Estimates, from a fitted model

Columns: ML-estimated unit-cell parameter a [Å]; ML-estimated formation enthalpy [eV/atom]; ML-estimated volume per atom [Å³]; ML-estimated Debye temperature [K]
Fe1.56Mg0.44SiO4 (Fd-3m): 9.1, -2.4, 9.8, 650
CeGa8Ti4 (#139): 6.8, -0.52, 17.1, 380
In2Pt8Sb (#123): 3.98, -0.39, 16.4, 230
TaAlP2 (Fm-3m): 3.84, -0.77, 16.1, 400
MgNd2SO5 (P4/mbm): 7.2, -3.1, 13.7, 420
Eu2OSe6Si2Zn (#113): 9.5, -1.5, 25, 220
La6YSn6 (P6/mmm): 8.4, -0.9, 32, 220
MgSe2 (#139): 6.28, -1.0, 22, 300
Ba2Bi2Sr (#194): 7.0, -1.1, 43, 150
TiCo2Sn0.4Pb0.6 (#225): 6.3, -0.28, 14.4, 340
Sr1.6Ba0.4NiO2Cu2Se2 (#139): 4.01, -1.5, 17.1, 230
Al2H12Mg3O12 (#230): 8.7, -1.9, 7.8, 650
Al12Ge6Mg5Ni4Tb5 (#123): 4.21, -0.60, 18.3, 400
AgDyMgP2 (#164): 4.24, -1.0, 20, 310
Li4SiTe4 (#218): 8.6, -0.8, 27, 180
B4Cu3LuO12 (#204): 10.9, -2.1, 10.1, 510
CuMnNa2O4 (#227): 5.68, -1.7, 10.8, 480
Eu0.93Sr0.07O (#225): 5.89, -3.1, 17.3, 340
Zn0.61Mn0.45Fe1.9012Ce0.0388O4 (#227): 8.9, -1.8, 10.9, 520
B5Ce2Ni3 (#128): 5.47, -0.58, 11.7, 470
YMn4Co3O12 (Im-3): 8.0, -2.0, 9.8, 580
GaPrSn (#109): 4.43, -0.73, 25, 300
Al3Ca (#221): 4.51, -0.27, 20, 470
antiperovskite AlCDy3: 4.76, -0.53, 23, 330
CsLaSe2 (R-3m): 4.47, -2.0, 36, 190
DyPdSb (#216): 6.5, -1.2, 23, 270
CuNdOP (#129): 3.87, -1.9, 15.8, 350
CaZnY0.29Fe3.71O8 (Fd-3m): 8.9, -2.1, 11.3, 530
Cu2Mo4C (Fd-3m): 9.9, 0.00, 12.9, 410
CoLi (#225): 3.69, 0.07, 12.8, 360
RhS0.25Se0.75F (#156): 4.74, -1.1, 16.0, 250
Sn5.1Pb0.9NCl18 (P-62c): 12.6, -1.0, 29, 150